Neural-network predictions

ML-DFT-r2SCAN predicts that SrGd₂ZnS₅ (I4/mcm) has a static dielectric constant of 22.2.